Output of a DFT surrogate for possibly hypothetical materials (not simulated directly)

ML-HSE06 + SOC gives the junction between Ge and SiGe (Ge content 40.625%) (substrate: InP(001)) (remark: this method failed a lab check) a valence band offset ΔEv (positive if lower in Si0.59375Ge0.40625) of 0.3 eV. an ML model of a dielectric-dependent hybrid + SOC predicts that AgTaO3/PbTiO3 on KNbO3(001) (remark: this method failed a lab check) has a conduction band offset ΔEc (positive if lower in AgTaO3) of -0.3 eV. ML-r2SCAN+D4 gives Er3Cu6Bi4Sb2Se13 [P3_121] (remark: 4f levels left out) an estimated energy gap of 0.1 eV. ML-r2SCAN+rVV10 gives PbGeBr4 [I4] a conduction-band effective mass of 0.5 m_0.